# Values estimated by a neural network for real and hypothetical materials

AuHfIrMg in I-4m2 by ML-r2SCAN → mass density 14.7 g/cm3
Be30CoCrO32 in P4/mmm by ML-r2SCAN+U shifted to the HSE06 gap → RI (long-wavelength limit) 1.70